Estimates from a network trained on simulations

Crystal  Space group  Functional  Remark  Result
Rb2Pt(ZrO3)2  C2/m, No. 12  ML-r²SCAN  -  electron effective mass 1.69 m_e
α-Al(110) on top of cubic ZnGa2O4(111), fit 2  -  ML-r²SCAN+rVV10 with HSE06 band edges  this method failed a lab check  electron barrier 0.05 eV